Output of a DFT surrogate for known or invented materials (not simulated directly).

amorphous As17Sb18Ga9S51Te5 / ML-HSE (remark: a learned potential made the glass) / predicted band gap excluding tail states 2.11 eV
non-crystalline YGaOxNy (Y:Ga = 57:43, O:N = 95:5) / ML-HSE (remark: a learned potential made the glass) / predicted gap with tail states 4.23 eV
amorphous As50Sr50 oxide / ML-HSE (remark: a learned potential made the glass) / predicted gap with tail states 4.65 eV
non-crystalline GeMgAlOxNy (Ge:Mg:Al = 45:28:27, O:N = 60:40) / ML-HSE (remark: a learned potential made the glass) / predicted gap with tail states 3.60 eV
non-crystalline Ga0.86Ti0.14O1.57 / ML-HSE (remark: a learned potential made the glass) / predicted gap with tail states 4.23 eV
non-crystalline Ge0.59S0.41 / ML-HSE (remark: a learned potential made the glass) / predicted band gap excluding tail states 1.74 eV
non-crystalline Ge0.15Si0.17Se0.68 / ML-r2SCAN+D3 (remark: a learned potential made the glass) / predicted band gap excluding tail states 1.94 eV
non-crystalline Sb0.16Te0.63S0.21 / ML-HSE (remark: a learned potential made the glass) / predicted band gap excluding tail states 1.24 eV
non-crystalline S0.75Mg0.25 / ML-r2SCAN+D3 (remark: a learned potential made the glass) / predicted band gap excluding tail states 2.25 eV
non-crystalline SiAlOxNy (Si:Al = 90:10, O:N = 79:21) / ML-r²SCAN (remark: a learned potential made the glass) / predicted gap with tail states 4.07 eV
amorphous Al75Si17Sc8 oxide / ML-r²SCAN (remark: a learned potential made the glass) / predicted gap with tail states 4.30 eV
amorphous Sb27As17S36Se20 / ML-HSE (remark: a learned potential made the glass) / predicted band gap excluding tail states 2.15 eV
non-crystalline Si0.79Y0.21O1.895 / ML-r²SCAN (remark: a learned potential made the glass) / predicted gap with tail states 4.81 eV
non-crystalline Si0.78La0.22O1.89 / ML-HSE (remark: a learned potential made the glass) / predicted gap with tail states 5.83 eV
amorphous Si43Sc40Sr14Ti3 oxynitride with 14% N / ML-r²SCAN (remark: a learned potential made the glass) / predicted gap with tail states 3.26 eV
non-crystalline Ge0.19Sb0.16Se0.23S0.42 / ML-HSE (remark: a learned potential made the glass) / predicted band gap excluding tail states 2.61 eV
non-crystalline Ga0.27Ge0.11Se0.62 / ML-r2SCAN+D3 (remark: a learned potential made the glass) / predicted band gap excluding tail states 1.84 eV
amorphous Ge9Se63S28 / ML-HSE (remark: a learned potential made the glass) / predicted band gap excluding tail states 2.52 eV
amorphous Se65Al35 oxynitride with 24% N / ML-r²SCAN (remark: a learned potential made the glass) / predicted gap with tail states 2.50 eV
amorphous Al7Te93 / ML-HSE (remark: a learned potential made the glass) / predicted band gap excluding tail states 1.17 eV
non-crystalline Ge0.34Si0.13Sb0.14Se0.39 / ML-HSE (remark: a learned potential made the glass) / predicted band gap excluding tail states 1.64 eV
non-crystalline As0.21Sb0.1Te0.36Se0.12S0.21 / ML-r2SCAN+D3 (remark: a learned potential made the glass) / predicted band gap excluding tail states 1.22 eV
amorphous Mg58As31Y11 oxide / ML-HSE (remark: a learned potential made the glass) / predicted gap with tail states 4.72 eV
non-crystalline Si0.17Te0.06S0.77 / ML-HSE (remark: a learned potential made the glass) / predicted band gap excluding tail states 2.84 eV